Approximate values from a learned model (not first-principles results).

Crystal & Space group & Theory & Remark & Result \\
\hline
tetragonal TlAuHfO5 & P4212 & ML-r²SCAN+U & - & average electron effective mass 0.7 m₀ \\
orthorhombic W2TaB2 & Cmcm & ML-GGA-PBEsol & - & compression modulus 336 GPa \\
tetragonal Ga2AsP(100) [zincblende (110)] with a cubic TiRu(100) overlayer & - & ML-r²SCAN+rVV10 with HSE06 band edges & this method failed a lab check & electron injection barrier 1.1 eV \\
cubic LiAlCr4S8(110) surface & F-43m & ML-r²SCAN & - & surface energy σ 0.9 J/m2 \\
orthorhombic KLi2FeO3 & Pnma & ML-r²SCAN+U & - & hole effective mass mp* 7 m₀ \\
melt-quenched amorphous Ti63Ni37 & - & ML-r²SCAN & a learned potential made the glass; the modulus is about 15% above a fully relaxed glass's & E 102 GPa \\
monoclinic SrPt2GeSe2As2 & C2 & ML-HSE06 & - & predicted band-gap energy 0.7 eV \\
tetragonal BaBeTe2 & I-42d & ML-HSE06 with spin-orbit coupling where it matters, over all directions & - & average electron effective mass 0.4 m₀ \\
orthorhombic CsMg4Bi3(130) surface & Cmc21 & ML-r²SCAN+rVV10 & - & E_vac − E_VBM 3.7 eV \\
junction between AgTaO3 and BaGeO3 (substrate: BiAl0.5Lu0.5O3(001)) & - & an ML model of a dielectric-dependent hybrid with spin–orbit coupling & this method failed a lab check & CBM of the second layer relative to the first layer -1.9 eV \\
a-Be2Y2O5/1L-MoS2 & - & ML-r²SCAN with hybrid band edges & a learned potential made the glass; this method failed a lab check & CBM of the insulator relative to the semiconductor 3.7 eV \\
I-42d AgInSe2(101) on P63/mmc Ru(10-11) & - & ML-r²SCAN+rVV10 & this method failed a lab check & interfacial work of separation 2.5 J/m2 \\
hexagonal La6CuIn2 & P-62m & ML-r²SCAN & - & compression modulus 38 GPa \\
glassy Nb2O5-TiO2-GeO2 (molar ratio 27.4:45.9:26.8) & - & ML-r²SCAN with HSE06's shift & a learned potential made the glass; this method failed a lab check & predicted optical band gap (Tauc) 4.2 eV \\
P-3m1 CaO2H2(0001) on P63/m Si3N4(10-10) & - & ML-r²SCAN+rVV10 with HSE06 band edges & - & VBM of the film relative to the substrate -2.5 eV \\
Fddd TiSi2(001) on P63/mmc MoSe2(0001) & - & ML-r²SCAN+rVV10 & this method failed a lab check & interfacial work of separation 0.7 J/m2 \\